Rough figures, taken from calculations and perturbed at random

{"formula": "4H-silicon carbide", "case": "(Sc_Si–Sc_Si) defect complex", "xc": "approximate HSE06", "ε(0/-1) − Ev [eV]": 0.77}
{"formula": "monoclinic HfO2", "sg": "P21/c", "case": "Mg on Hf's site next to Mg on Hf's site", "xc": "approximate HSE06", "remark": "the host may rearrange around Mg_Hf–Mg_Hf(0)", "association energy (neutral pair from neutral constituents, positive means attraction) [eV]": 1.01}
{"formula": "α-quartz silica", "case": "(F_O–S_O) defect complex", "xc": "approximate HSE06", "remark": "F_O–S_O(+1) has rearranged away from the named sites; the host may rearrange around F_O–S_O(+2)", "Ec − ε(+2/+1) [eV]": 6.97}
{"formula": "zincblende boron nitride", "case": "(Mg_B–V_N) defect complex", "xc": "approximate HSE06", "remark": "v_N can rearrange into a lower defect", "association energy ((Mg_B–V_N)⁺¹ formed from Mg_B⁻¹ + V_N⁺², positive means attraction) [eV]": 3.53}
{"formula": "α-quartz GeO2", "sg": "P3121", "case": "F on O's site", "xc": "approximate HSE06", "ε(+1/-1) − Ev [eV]": 3.56}
{"formula": "HfSiO4 (hafnium silicate)", "sg": "I41/amd", "case": "Ru diffusing interstitially, zircon-type, q = +1, unpaired electrons: 1", "xc": "approximate r2SCAN", "remark": "If the spin changes on the way, to 3 unpaired electrons, the barrier in r2SCAN could be as low as 1.05 eV; If the spin changes on the way, to 3 unpaired electrons, the barrier in HSE06 could be as low as 1.08 eV", "barrier to migration in the [0 0 1] direction [eV]": 1.2}
{"formula": "β-gallium oxide", "sg": "C2/m", "case": "(S_O–Zn_Ga) defect complex", "xc": "approximate HSE06", "ε(+3/+1) − Ev [eV]": 1.88}
{"formula": "zincblende gallium arsenide", "case": "(B_Ga–In_Ga) defect complex", "xc": "approximate HSE06", "association energy (Fermi energy at the valence band edge, positive means attraction) [eV]": 0.23}